Estimated by a model fitted to DFT

- beta-Ga2O3, first-neighbour pair formed by Ta occupying one Ga site and one Co atom in an interstitial position: ML-HSE06 binding energy (positive if they attract) (between neutral defects) 0.18 eV
- rock-salt MgO, H at an interstitial site directly beside C at a site normally held by O: surrogate HSE06 binding energy for C_O(0) + H_i(+1) → C_O–H_i(+1) 1.44 eV
- α-quartz SiO2, Cd on Si's site next to F on O's site: ML-HSE06 complex binding energy for total charge -1 4.02 eV
- wurtzite ZnO, nearest-neighbor pair of a C_O substitution and carbon replacing an oxygen atom: ML-predicted HSE06 pair binding energy (C_O(-1) + C_O(0) → C_O–C_O(-1)) 1.18 eV